Q: What does ML-r2SCAN give for tetragonal La₂Ir₃ZnSb₄ (P4̄m2)?
A: The imaginary permittivity ε″ at 633 nm is 13.

Q: What does ML-r2SCAN give for SrBi2ZrO6 (R3)?
A: The Poisson's ratio is 0.36.

Q: What does ML-r2SCAN give for tetragonal Y₄ZnIn₃ (P4/mmm)?
A: The largest principal plasma frequency is 3.4 eV.

Task: estimate the ML-r2SCAN result for LaLuAl11FeIr2 (Cmcm).
Answer: largest sphere-integrated spin magnetic moment 1.3 Bohr magnetons

Task: estimate the ML-r2SCAN+rVV10 result for Pm3̄m MgAu(100) on F4̄3m InP(100).
Answer: closest atomic contact across the interface 2.5 Å

Task: estimate the ML-r2SCAN result for rhombohedral CaY₂Ir₉ (R3̄m).
Answer: cohesive energy 6.7 eV/atom

Q: What does ML-r2SCAN+rVV10 give for BaPbS3 (Pnma) (at 300 K)?
A: The mode-heat-capacity-weighted average anharmonic linewidth as a percentage of frequency is 3.2.

Task: estimate the ML-r2SCAN+rVV10 result for cubic PdBi (F4̄3m).
Answer: visible transmittance T_vis at a film thickness of 10 nm 32 %